Surrogate-model predictions

Calculations on As(i), q = +2 in 3C-SiC with surrogate HSE06 yield a long-range migration barrier of 2.78 eV.